According to ML-r2SCAN+rVV10, orthorhombic Ba₅Sb₄(001) on cubic CaF₂(111) (remark: this method failed a lab check) has a work of separation per unit area of 0.36 J/m2.
At the ML-r2SCAN+rVV10 level, orthorhombic V₂B₃(010) on tetragonal Pb₂ZrTiO₆(110) [perovskite (100)] (remark: this method failed a lab check) shows a work of separation per unit area of 3.16 J/m2.
According to ML-r2SCAN+rVV10, Im-3m V(100) on P41212 SiO2(100) (remark: this method failed a lab check) has a work of separation per unit area of 3.16 J/m2.
According to ML-r2SCAN+rVV10, cubic CaO(100) on tetragonal BaSe₃(001) (remark: this method failed a lab check) has a work of separation per unit area of 0.27 J/m2.
According to ML-r2SCAN+rVV10, trigonal TiTe₂(0001) on rhombohedral Ca₂PI(0001) (remark: this method failed a lab check) has a work of separation per unit area of 0.14 J/m2.
At the ML-r2SCAN+rVV10 level, tetragonal AgIn₅Se₈(001) on trigonal SrMg₂Sb₂(10-11) (remark: this method failed a lab check) shows a work of separation per unit area of 0.58 J/m2.
According to ML-r2SCAN+rVV10, R3m GeTe(11-20) on F-43m AgI(110), fit 2 (remark: this method failed a lab check) has a work of separation per unit area of 0.36 J/m2.
According to ML-r2SCAN+rVV10, mullite-type Bi₂Al₄O₉(100) on orthorhombic perovskite LaCrO₃(100) (remark: this method failed a lab check) has a work of separation per unit area of 0.94 J/m2.
According to ML-r2SCAN+rVV10, P-4m2 Ga2AsP(100) [zincblende (110)] on I4/mmm Bi2O2Te(103), fit 2 (remark: this method failed a lab check) has a work of separation per unit area of 0.77 J/m2.
At the ML-r2SCAN+rVV10 level, hcp Er(0001) on hexagonal WC(10-10) (remark: this method failed a lab check) shows a work of separation per unit area of 4.47 J/m2.
At the ML-r2SCAN+rVV10 level, D8m W₅Si₃(110) on hexagonal NbN(10-10) (remark: this method failed a lab check) shows a work of separation per unit area of 3.26 J/m2.
According to ML-r2SCAN+rVV10, I4/mmm Ba4As2O(001) on F-43m InSb(110) (remark: this method failed a lab check) has a work of separation per unit area of 0.58 J/m2.
According to ML-r2SCAN+rVV10, Pm-3n V3Sb(111) on I-4 ZnIn2Te4(100) (remark: this method failed a lab check) has a work of separation per unit area of 2.20 J/m2.
According to ML-r2SCAN+rVV10, cubic LaRh₂(110) on cubic BaO(100) (remark: this method failed a lab check) has a work of separation per unit area of 1.40 J/m2.
According to ML-r2SCAN+rVV10, tetragonal Zr₂Ni(110) on hexagonal TaB₂(10-12) (remark: this method failed a lab check) has a work of separation per unit area of 4.89 J/m2.
According to ML-r2SCAN+rVV10, monoclinic YTaO₄(001) on cubic KMnF₃(100) (remark: this method failed a lab check) has a work of separation per unit area of 1.16 J/m2.
According to ML-r2SCAN+rVV10, tetragonal PrOCl(001) on SiO₂(100) [P4₁2₁2] (remark: this method failed a lab check) has a work of separation per unit area of 1.43 J/m2.
According to ML-r2SCAN+rVV10, tetragonal SnO₂(100) on rhombohedral CaMgC₂O₆(10-11) (remark: this method failed a lab check) has a work of separation per unit area of 0.84 J/m2.
At the ML-r2SCAN+rVV10 level, tetragonal Ti₂N(110) on cubic GaAs(110) (remark: this method failed a lab check) shows a work of separation per unit area of 3.05 J/m2.
At the ML-r2SCAN+rVV10 level, rutile-type RuO₂(101) on tetragonal MoSi₂(101) (remark: this method failed a lab check) shows a work of separation per unit area of 2.97 J/m2.
According to ML-r2SCAN+rVV10, orthorhombic MgTi₂O₅(110) on cubic NaCl(110) (remark: this method failed a lab check) has a work of separation per unit area of 0.55 J/m2.
At the ML-r2SCAN+rVV10 level, monoclinic AlNbO₄(001) on tetragonal BaZrN₂(001) (remark: this method failed a lab check) shows a work of separation per unit area of 0.67 J/m2.
At the ML-r2SCAN+rVV10 level, hexagonal AlN(11-20) on tetragonal PdSe(001) (remark: this method failed a lab check) shows a work of separation per unit area of 1.24 J/m2.
At the ML-r2SCAN+rVV10 level, P63/mmc Hf(10-11) on Pa-3 CuS2(100) (remark: this method failed a lab check) shows a work of separation per unit area of 5.13 J/m2.